The numbers that follow are not calculations or measurements: all are machine-learned estimates of what the specified method would give. Some random noise has been added.

Property: attachment energy (one extra neutral interstitial joining a neutral cluster, positive if bound); system: interstitial Pt held at a vacant site bordered by three Be in substitutional positions in germanium; surrogate HSE06 value: about 3.6 eV.
Surrogate HSE06 | a pair of adjacent defects in SiGe (F-43m) comprising one Ru atom in an interstitial position and C occupying one Si site | association energy (energy released on pairing, with all species neutral) | 0.3 eV
The entry for the Au_i defect next to a single Zn atom replacing Si in SiGe (F-43m) records the surrogate HSE06 pair stabilization energy (energy saved by combining two neutral defects into a neutral complex) as about 1.1 eV.
This section concerns Ge with N on a host lattice site sitting right next to the Hf_i defect (remark: all defects neutral), whose pairwise binding energy in surrogate HSE06 is about 2.92 eV.
For the defect-pair binding energy of a complex of Ba at a site normally held by Si and Ag at a site normally held by Ge at nearest-neighbour separation in SiGe (F-43m) (remark: all defects neutral), surrogate HSE06 yields about 1.8 eV.
Q: What is the surrogate HSE06 neutral-interstitial binding energy for a cluster of four Al substituted next to a vacancy in silicon with the Cl_i defect attached? A: 5.3 eV.
With surrogate HSE06, the neutral-pair binding energy (positive when the pair is more stable than its separate neutral parts) for the Cr_Ge substitutional defect paired with Mo substituting for Ge at nearest-neighbour distance in Ge is 1.6 eV.
Based on surrogate HSE06, the incremental binding energy (separate cluster and interstitial minus the combined complex, all neutral) for the Li interstitial added to a vacancy with four Ge on neighbouring lattice sites in Si is estimated at 1.7 eV.
